Neural-network predictions for materials that may not exist (not calculations)

According to ML-r2SCAN+rVV10, As2 F12 Mg1 (space group C2, #5) has an elastic constant (C66) of 18.0 GPa.
According to ML-r2SCAN+rVV10, TbAs(100) on Nb(100) has a contact potential of 0.31 eV.
At the ML-DFT-r2SCAN level, Au1 Ni1 Sc2 (space group Fm-3m, #225) shows a mean field temperature of 74 K.
According to ML-DFT-r2SCAN, Ge1 Pd6 Pt2 V2 (space group Cm, #8) has a cohesive energy with spin-orbit coupling of 4.72 eV/atom.